Estimates for ideal, clean interfaces

ML-predicted r2SCAN+rVV10 predicts that I4/mcm Mo2B(001) on P63/mmc Zr3Al3C5(0001) has an interface separation energy of 3.43 J/m2.